Machine-learning estimates, not calculations

formula	symmetry	case	theory	remark	result
diamond cubic Si	Fd-3m	nearest-neighbor pair of an extra, interstitial fluorine atom and substitutional silver on the silicon sublattice	surrogate HSE06	shallow levels aren't counted	energy of the +1/0 transition below the conduction band bottom 0.7 eV
4H-SiC	-	first-neighbour pair formed by a single O atom replacing C and Ga at a site normally held by C	ML-estimated HSE06	shallow levels aren't counted	distance of the 0/-1 level below the conduction band 0.65 eV
anatase TiO2	-	nearest-neighbour configuration of a single Sc atom replacing Ti and one Y atom in place of a host Ti atom	surrogate HSE06	shallow levels aren't counted	+1/0 thermodynamic level below the CBM 2.84 eV
zircon-type HfSiO4	-	Al_Si-S_O complex	surrogate HSE06	shallow levels aren't counted	charge transition level (+5/+3) below the conduction band minimum 6.6 eV
bulk 2H-WS2	-	Cd_W-Ge_W complex	ML-HSE06	shallow levels aren't counted	ε(0/-1) measured down from the conduction band edge 1.19 eV
m-HfO2	-	Ti at a Hf site beside a Nb_Hf substitution	ML-HSE06	shallow levels aren't counted	distance of the +1/0 level below the conduction band 2.21 eV
β-Si3N4	P63/m	Fe on Si's site next to Sn on Si's site	ML-estimated HSE06	shallow levels aren't counted	transition level below conduction band (0/-1) 4.51 eV
zircon-type ZrSiO4	-	Mn_Zr substitutional defect immediately neighbouring Ca at a site normally held by Zr	ML-HSE06	shallow levels aren't counted	-1/-2 transition level relative to the CBM (downward) 4.8 eV
SiGe, ordered as zinc blende (the real alloy is random)	-	nearest-neighbour pair of Pd on the Ge sublattice and one Ga atom in place of a host Si atom	ML-estimated HSE06	shallow levels aren't counted	distance of the -1/-2 level below the conduction band 0.1 eV
zinc-blende GaSb	F-43m	single N atom replacing Sb paired with substitutional N on the Sb site at nearest-neighbour distance	estimated HSE06	shallow levels aren't counted	E_C − ε(0/-2) 0.02 eV
monoclinic ZrO2	-	O vacancy paired with a Cu interstitial	ML-estimated HSE06	shallow levels aren't counted	0/-1 thermodynamic level below the CBM 0.42 eV
Hf0.5Zr0.5O2 in hafnia's polar orthorhombic form, with Hf and Zr in alternate (001) planes	-	substitutional Ge on the Zr sublattice next to an extra, interstitial C atom	ML-HSE06	shallow levels aren't counted	distance of the +2/0 level below the conduction band 2.35 eV
sapphire (Al2O3)	-	Te on O's site next to interstitial O	surrogate HSE06	shallow levels aren't counted	ε(+4/+3) measured down from the conduction band edge 7.43 eV
bulk 2H-WSe2	-	Na_W-Cu_i complex	surrogate HSE06	shallow levels aren't counted	depth of the -1/-2 level below the CBM 0.74 eV
wurtzite BeO	P63mc	nearest-neighbour configuration of a single N interstitial and Li substituting for Be	estimated HSE06	shallow levels aren't counted	charge transition level (-1/-2) below the conduction band minimum 4.76 eV
hexagonal La2O3	-	first-neighbour pair formed by an extra Na atom between lattice sites and the C_La substitutional defect	estimated HSE06	shallow levels aren't counted	ε(-3/-4) measured down from the conduction band edge 1.17 eV
rhombohedral LaAlO3	-	Ti on the Al site beside a S_O substitution	ML-HSE06	shallow levels aren't counted	transition level below conduction band (+5/+3) 4.4 eV
zinc-blende GaAs	-	Na on Ga's site next to Zn on Ga's site	ML-estimated HSE06	shallow levels aren't counted	transition level below conduction band (0/-1) 1.22 eV
alpha-CaF2	-	nearest-neighbor pair of a N atom occupying a F site and Cd at a Ca site	estimated HSE06	shallow levels aren't counted	charge transition level (0/-1) below the conduction band minimum 5.8 eV
bixbyite In2O3	-	Be on In's site next to Hf on In's site	ML-HSE06	shallow levels aren't counted	+1/0 transition level relative to the CBM (downward) 1.78 eV
zinc-blende GaP	-	extra Ni atom between lattice sites and the C_Ga substitutional defect on neighbouring sites	ML-estimated HSE06	shallow levels aren't counted	+2/+1 transition level relative to the CBM (downward) 2.17 eV
quartz-type GeO2	-	nearest-neighbour pair of an interstitial N atom and La occupying one Ge site	ML-predicted HSE06	shallow levels aren't counted	-1/-2 thermodynamic level below the CBM 1.06 eV
bulk 2H-MoS2	-	Ca_Mo-Sb_Mo complex	ML-predicted HSE06	shallow levels aren't counted	transition level below conduction band (-2/-3) 0.33 eV
wurtzite ZnO	-	Fe on Zn's site next to Mg on Zn's site	ML-HSE06	shallow levels aren't counted	+1/0 level below the conduction band minimum 0.71 eV